Every entry in this file is a machine-learned estimate of what the listed functional would return, not a calculated or measured result. Some random noise has been added.

Surrogate HSE06 pair binding energy (energy released on pairing) for neutral defects for a gallium–tellurium defect pair ($\mathrm{Ga_{Hf}}$–$\mathrm{Te_{O}}$) in hafnon (hafnium(IV) silicate): 3.3 eV.
The surrogate HSE06 data give the binding energy (positive if they attract) (between neutral defects) for the Bi_As–Ge_In complex in CuAu-I ordered InGaAs2 (P-4m2, ordered alloy structure) as about 0.5 eV.
The table lists the surrogate HSE06 binding energy (positive if they attract) (between neutral defects) for a vacancy of N next to Ti on Si's site in beta-Si3N4 (P63/m) as 1.44 eV.
Checked the surrogate HSE06 binding energy Eb for neutral pair from neutral constituents (energy cost of separating the pair) for the P_As–Te_As center in GaAs and got 0.26 eV.
If surrogate HSE06 is used for the Al(Hf)–Vac(Hf) complex in ordered Hf₀.₅Zr₀.₅O₂ (Pc, ordered alloy), the resulting E_b for neutral pair from neutral constituents (positive = bound) is 0.8 eV.
Next is F on N's site next to interstitial Cu in h-BN (P63/mmc), where surrogate HSE06 puts the binding energy (positive if they attract) (between neutral defects) at 3.43 eV.
Turning to interstitial Cu next to interstitial Mo in zinc-blende GaAs (F-43m), the surrogate HSE06 binding energy of the complex (> 0 is attractive) for neutral defects amounts to about 0.5 eV.
